Machine-learning estimates, not calculations

{"compound": "GaN", "system": "complex formed by substitutional Be on the Ga site and vanadium at an interstitial site", "method": "estimated HSE06", "pairing energy (> 0 is attractive) for neutral pair from neutral constituents [eV]": 4}
{"compound": "2H-MoS2", "system": "As-Nb pair (As_Mo–Nb_Mo)", "method": "surrogate HSE06", "pairing energy (> 0 is attractive) for E_F = E_v + E_g/2 [eV]": -0.42}
{"compound": "monoclinic HfO2", "system": "Ca-N pair (Ca_Hf–N_i)", "method": "surrogate HSE06", "pairing energy (> 0 is attractive) for neutral pair from neutral constituents [eV]": 3.77}
{"compound": "Si", "system": "Pd-Na pair (Pd_Si–Na_i)", "method": "ML-estimated HSE06", "remark": "shallow levels aren't counted", "(+1/0) donor level below the conduction band [eV]": 0.62}
{"compound": "CdTe", "system": "Si interstitial migration, neutral charge state", "method": "surrogate r²SCAN", "migration barrier [eV]": 0.55}
{"compound": "theta-Al2O3", "space_group": "C2/m", "system": "Y on Al's site next to a vacancy of Al", "method": "surrogate HSE06", "remark": "shallow levels aren't counted", "(+1/0) donor level below the conduction band [eV]": 5.89}
{"compound": "rhombohedral AlLaO3", "system": "B-Ta pair (B_La–Ta_Al)", "method": "surrogate HSE06", "remark": "shallow levels aren't counted", "(+3/+2) triple donor level above the valence band [eV]": 0.18}
{"compound": "AlN", "system": "Li-N pair (Li_Al–N_i)", "method": "ML-HSE06", "pairing energy (> 0 is attractive) for p-type limit, E_F = E_v [eV]": 2.8}